Estimated by a model fitted to DFT

We ran surrogate HSE on a pair made of a beryllium-for-hafnium substitution and a sulfur-for-oxygen substitution (BeHf–SO) in baddeleyite-type HfO$_{2}$ and found that its association energy for (Be$_{\mathrm{Hf}}$-S$_{\mathrm{O}}$)′′ from Be$_{\mathrm{Hf}}$′′ + S$_{\mathrm{O}}^{×}$ (energy cost of separating the pair) is 1.65 eV.

We ran ML-estimated HSE on Mg on Si's site next to interstitial Na in 4H-SiC in P63mc and found that its association energy for E$_{F}$ at midgap (energy cost of separating the pair) is 1.38 eV.

We ran ML-predicted HSE on Nb on Al's site next to Sr on Al's site in wurtzite AlN in P63mc and found that its association energy for E$_{F}$ at the CBM (energy cost of separating the pair) is -0.05 eV.